Estimates, from a fitted model

Columns: ML-estimated refractive index; ML-estimated enthalpy of formation from the elements [eV/atom]; ML-estimated thermal conductivity [W/(m K)]; ML-estimated electronic permittivity; ML-estimated bulk modulus [gigapascals]
Na0.6Li2.4MgC2ClO6: 1.55, -2.16, 1.75, 2.35, 50
barium magnesium fluoride BaMg4F10: 1.41, -3.94, 3.22, 1.96, 71
H5AgS3C5BrN3: 2.03, 0.07, 1.37, 3.90, 11.5
europium sodium fluoride EuNaF4 (space group P-6, No. 174): 1.47, -3.81, 3.11, 2.16, 68
In2Sr3Cl2O5: 1.90, -2.60, 2.56, 3.59, 85
strontium ruthenium fluoride SrRuF6: 1.60, -2.81, 1.42, 2.58, 49.6
SmSeCl: 2.43, -2.36, 1.34, 5.6, 56
SeI4: 3.19, 0.03, 0.62, 8.1, 9.8